Estimates, from a fitted model

For each compound: ML-estimated shear modulus [GPa]; ML-estimated Debye temperature [K]; ML-estimated volume per atom [Å³]; ML-estimated thermal conductivity [W m⁻¹ K⁻¹]; ML-estimated maximum zone-centre phonon frequency [wavenumbers]
Tm2Ge2Se7 = 20.3 210 25.8 1.2 301
VCoPt = 113 400 13.00 24 256
Ca2.99Mg0.01Ga1.99In0.01Ge3O12 = 78 580 11.52 5.1 844
K6RbTc3Cl19 = 8.2 180 27.0 0.8 360
CaSiAgC4N5 = 7.1 210 20.7 2.2 2139
LaNi4Ge = 47.6 320 14.92 14 270
SrK4(BO3)2 = 18.4 330 16.13 1.5 1250
LaAl0.1Ni4.9 = 60 370 14.39 33 301